Surrogate-model predictions

wurtzite GaN (P63mc), complex of a single Cu interstitial and the In-on-Ga substitution at nearest-neighbour separation
functional: ML-estimated HSE06
association energy for In_Ga(0) + Cu_i(-1) → In_Ga–Cu_i(-1): 0.18 eV

wurtzite AlN, vacancy on the N site paired with an Al atom at an interstitial site
functional: ML-HSE06
Fermi-level-dependent binding energy at mid-gap: 1.18 eV

SiGe, ordered as zinc blende (the real alloy is random), 1NN complex of P at a site normally held by Si with one Be atom in an interstitial position
functional: surrogate HSE06
complex binding energy with E_F at mid-gap: 0.2 eV

3C-SiC, substitutional Ag on the Si sublattice paired with a Ge atom occupying a Si site
functional: estimated HSE06
binding energy associated with Ag_Si(-2) + Ge_Si(0) → Ag_Si–Ge_Si(-2): -0.1 eV

θ-Al2O3, gallium atom occupying an oxygen site beside cadmium replacing an aluminum atom
functional: ML-estimated HSE06
association energy for Cd_Al(-1) + Ga_O(+5) → Cd_Al–Ga_O(+4): 3.34 eV

B4 ZnO, nearest-neighbour pair of interstitial Co and the Ta_Zn substitutional defect
functional: estimated HSE06
binding energy associated with Ta_Zn(+3) + Co_i(+2) → Ta_Zn–Co_i(+5): -2.26 eV

zinc-blende GaAs, 1NN complex of interstitial Co with one N atom in place of a host As atom
functional: estimated HSE06
stabilization energy of the pair in N_As(0) + Co_i(+1) + 2 e⁻ → N_As–Co_i(-1): 0.16 eV

germanium, In on Ge's site next to Zn on Ge's site
functional: ML-predicted HSE06
binding energy of the pair in charge state -3: -0.88 eV